Crystal	Space group	Theory	Density of states at the Fermi level [per eV per atom]
Y3TiNb2TeIr5	Pbam, orthorhombic	ML-DFT-r2SCAN	0.556
YRh4MgAl2	P4/mmm, tetragonal	ML-DFT-r2SCAN	0.215
Y2Sc7PS4	P63/mmc	ML-DFT-r2SCAN	0.587
SrLa2B18	Imm2	ML-DFT-r2SCAN	0.085
BaLaZn2	Pmn21, orthorhombic	ML-DFT-r2SCAN	0.78
ZrMnAu2	F-43m, cubic	ML-DFT-r2SCAN	0.536
Zr4Zn7Ga2Ir2Pd	Cm, monoclinic	ML-DFT-r2SCAN	0.459
CaCuSn2	Cmcm	ML-DFT-r2SCAN	0.293
SrPtGa3	Cmcm, orthorhombic	ML-DFT-r2SCAN	0.261
SrIrCuFe2	I-4m2	ML-DFT-r2SCAN	0.472
Mg8Zn9CuPd3Rh2	P4/mmm	ML-DFT-r2SCAN	0.302
Ti4GeC2S	P-6m2	ML-DFT-r2SCAN	0.375
LaSc2Co9	R-3m, rhombohedral	ML-DFT-r2SCAN	0.94
SrAgAl	Pmma, orthorhombic	ML-DFT-r2SCAN	0.414
ScW4	C2/m, monoclinic	ML-DFT-r2SCAN	0.661
Ta6Ti12InFe2Sn3	P3m1, trigonal	ML-DFT-r2SCAN	0.79
Rb6ScS4	P63mc	ML-r2SCAN+rVV10	0.139
Sr15Ca5La2B6O6	P1, triclinic	ML-r2SCAN+rVV10	0.456
Ni3Pt4Al2	C2/m, monoclinic	ML-DFT-r2SCAN	0.684
SrCu2	Imma	ML-DFT-r2SCAN	0.371
MgLaZnAg	F-43m	ML-DFT-r2SCAN	0.506
Ga3Ni5	Cmmm, orthorhombic	ML-DFT-r2SCAN	0.464
Ba3Pu8Sc4O3	Fm-3	ML-DFT-r2SCAN	0.89
ordered Hf0.5Zr0.5Mo2	F-43m, cubic	ML-DFT-r2SCAN	0.472